A fitted model's guesses for materials that may not exist (not calculations)

ML-r2SCAN with HSE06 band edges predicts that a substitutional Mg impurity at the Ga site (MgGa) in monoclinic ordered In0.125Ga0.875N in Cm, No. 8 (remark: further charges may be stable) has a transition level above valence band (0/-1) of 0.24 eV.
ML-HSE06 predicts that an O interstitial (O_i) in orthorhombic Zr2CaO5 in Cmcm, No. 63 (remark: further charges may be stable) has a transition level above valence band (0/-1) of 2.60 eV.
ML-DD-RSH-CAM predicts that Li on Sr's site in Sr2YSbO6 in P21/c (remark: further charges may be stable) has a transition level above valence band (0/-1) of 2.07 eV.
ML-r2SCAN+rVV10 with HSE06 band edges predicts that Mg on Al's site in Ag2Al2Te3S in C2 (remark: further charges may be stable) has a transition level above valence band (0/-1) of 0.09 eV.
ML-r2SCAN with HSE06 band edges gives interstitial P in InP in F-43m (remark: further charges may be stable) a transition level above valence band (0/-1) of 1.20 eV.
ML-DD-RSH-CAM predicts that a substitutional Si impurity at the As site (SiAs) in tetragonal arsenic(V) oxide (As2O5) in P41212, No. 92 (remark: further charges may be stable) has a transition level above valence band (0/-1) of 2.13 eV.
ML-r2SCAN with HSE06 band edges gives a substitutional N impurity at the O site (NO) in orthorhombic Ti3Ba4O10 in Fmm2, No. 42 (remark: further charges may be stable) a transition level above valence band (0/-1) of 1.75 eV.
ML-r2SCAN with HSE06 band edges gives antisite C on the N sublattice (CN) in orthorhombic C4H5BrN2S in Pca21, No. 29 (remark: further charges may be stable) a transition level above valence band (0/-1) of 1.89 eV.
ML-DD-RSH-CAM predicts that a substitutional Li impurity at the Hg site (LiHg) in tetragonal ordered Mg0.5Hg0.25Zn0.25S in I-42m, No. 121 (remark: further charges may be stable) has a transition level above valence band (0/-1) of 0.89 eV.
ML-DD-RSH-CAM predicts that the P vacancy (VP) in tetragonal CdBeSi2P4 in I-4, No. 82 (remark: further charges may be stable) has a transition level above valence band (0/-1) of 1.18 eV.
ML-r2SCAN with HSE06 band edges predicts that K on Ba's site in Ba2Al3BiRhO11 in Pma2 (remark: further charges may be stable) has a transition level above valence band (0/-1) of 0.88 eV.
ML-r2SCAN with HSE06 band edges gives the Sb vacancy (VSb) in cubic platinum diantimonide (PtSb2) in Pa-3, No. 205 (remark: further charges may be stable) a transition level above valence band (0/-1) of 0.14 eV.
ML-DD-RSH-CAM predicts that antisite In on the O sublattice (InO) in monoclinic MoInO4 in P2/c, No. 13 (remark: further charges may be stable) has a transition level above valence band (0/-1) of 2.07 eV.
ML-r2SCAN with HSE06 band edges predicts that a substitutional Fe impurity at the K site (FeK) in tetragonal ordered K0.5Rb0.5Ni4B3O9 in P4bm, No. 100 (remark: further charges may be stable) has a transition level above valence band (0/-1) of 3.89 eV.
ML-r2SCAN+rVV10 with HSE06 band edges predicts that a substitutional N impurity at the Sb site (NSb) in monoclinic ScSbSe3 in P21/m, No. 11 (remark: further charges may be stable) has a transition level above valence band (0/-1) of 0.26 eV.
ML-r2SCAN+rVV10 with HSE06 band edges predicts that a substitutional Li impurity at the Mg site (LiMg) in tetragonal ordered Mg0.2Cd0.8Te in I-4m2, No. 119 (remark: further charges may be stable) has a transition level above valence band (0/-1) of 0.08 eV.